1. tetragonal Pb2CdBeAs4 (#121): ML-r²SCAN+rVV10 interband ε2 (1 eV) 10
2. La3CoGa5 (P-62m): ML-r2SCAN interband ε2 (1 eV) 33
3. tetragonal In8Pd4Ca (#139): ML-r2SCAN interband ε2 (1 eV) 43
4. hexagonal TiN (#194): ML-r2SCAN interband ε2 (1 eV) 27
5. monoclinic Al2Pt8Mn (#12): ML-r2SCAN interband ε2 (1 eV) 49
6. tetragonal IrLaB (#109): ML-r2SCAN interband ε2 (1 eV) 24
7. tetragonal Al2Ni4TiHf (#123): ML-r2SCAN interband ε2 (1 eV) 21
8. cubic VZr3N4 (#221): ML-r2SCAN interband ε2 (1 eV) 36
9. ZrCo2Cu2Tc3 (P3): ML-r2SCAN interband ε2 (1 eV) 57
10. tetragonal Pt8Ga7InBa8 (#109): ML-r2SCAN interband ε2 (1 eV) 30
11. tetragonal AlIr2 (#139): ML-r2SCAN interband ε2 (1 eV) 26
12. triclinic Ag9Ga3Zn31Mn3 (#2): ML-r2SCAN interband ε2 (1 eV) 63
13. NiSc2Se6 (C2/m): ML-r²SCAN+rVV10 interband ε2 (1 eV) 11
14. Rh3Mo13 (Amm2): ML-r2SCAN interband ε2 (1 eV) 55
15. PtNiIn4 (P4/mmm): ML-r2SCAN interband ε2 (1 eV) 19
16. PuSi4 (Imma): ML-r2SCAN interband ε2 (1 eV) 47
17. tetragonal ZnLa9V2 (#123): ML-r2SCAN interband ε2 (1 eV) 57
18. orthorhombic AgAlTi4N2 (#63): ML-r2SCAN interband ε2 (1 eV) 36
19. Pd5GaV6 (Cmmm): ML-r2SCAN interband ε2 (1 eV) 40
20. monoclinic Pd2Ni3Te8 (#12): ML-r2SCAN interband ε2 (1 eV) 44
21. TiSc2Pt (P4/mmm): ML-r2SCAN interband ε2 (1 eV) 36
22. monoclinic YLa3Sb3 (#5): ML-r2SCAN interband ε2 (1 eV) 16
23. tetragonal Bi2TaTi4 (#140): ML-r2SCAN interband ε2 (1 eV) 30
24. cubic CaLi2 (#227): ML-r2SCAN interband ε2 (1 eV) 5.0
25. tetragonal Pd3NiY2Ge4 (#115): ML-r2SCAN interband ε2 (1 eV) 25
26. rhombohedral Sr2Al5Ga36Ge5Ru3 (#166): ML-r2SCAN interband ε2 (1 eV) 58
27. Mo2Co21B6 (Fm-3m): ML-r2SCAN interband ε2 (1 eV) 50
28. tetragonal MnW2Rh2 (#139): ML-r2SCAN interband ε2 (1 eV) 51
29. Ge24IrPd8Rh3 (Cmcm): ML-r2SCAN interband ε2 (1 eV) 38
30. rhombohedral Pt3RhMg4 (#166): ML-r2SCAN interband ε2 (1 eV) 38
31. monoclinic Ni2Zn10La9Ca3 (#10): ML-r2SCAN interband ε2 (1 eV) 40
32. tetragonal Pd8Ca (#139): ML-r2SCAN interband ε2 (1 eV) 39